Estimates, from a fitted model

compound | ML-estimated bulk modulus [gigapascals]
Zr3VSn2C2 (#156) | 148
Ni0.0375Co0.2125TiS2 | 74
Tm2Mg2MoSe8 | 50
Li2GeWO6 | 104
Zn0.666Sr0.074Fe0.18Mg0.08Al2O4 | 210
Ag0.85BrNa0.15 | 31.3
Ca0.6Cd0.4H2O2 | 40.6
Cs0.9Rb0.1F | 25.2
Ni2Se4Si | 74
Nb2N3 | 313
SbCl4.9I0.1 | 8.1
Eu2S2O | 85
KInCr4O8 | 165
EuNi3S4 | 85
Nd2SiB6O14 | 131
Ba0.92Ni4S5.84Sn6.16 | 76
Tb2AlPd2 | 88
FeGdGe2O7 | 132
AlMo2C | 209
Sm4Mn3Cd6Sn4O26 | 171
CsP12Ru4 | 151
Hf0.25Zr0.75N | 233
LiRb2FeSi6O15 | 60
TaSn3 | 89
NiH2SeO5 | 54
Nd2W | 57
disilicon carbide (Si2C) | 171
HoNi4H | 154
YSBr | 24.6
Ba0.59Sr0.41LiF3 | 72
Zr5NiSn3 | 118
NbSi | 196